SrCd (Pm-3m, #221)
functional: ML-r2SCAN
estimated VBM–CBM gap: 0.0 eV

HfSe3(001) covered by CuAl2(110)
functional: ML-r²SCAN+rVV10 with HSE06 band edges
remark: this method failed a lab check
Schottky barrier height for electrons: 0.2 eV